Compound & Space group & Theory & Electron effective mass [m0] \\
\hline
monoclinic GaLa2N3 & Cc & ML-r2SCAN meta-GGA & 1.02 \\
orthorhombic Na2TlLaF8 & Pmmm & ML-r2SCAN meta-GGA & 0.89 \\
monoclinic LiBa2AsO & P21/m & ML-r2SCAN+rVV10 & 0.51 \\
monoclinic Mg2HgSe3 & Cc & ML-r2SCAN meta-GGA & 0.182 \\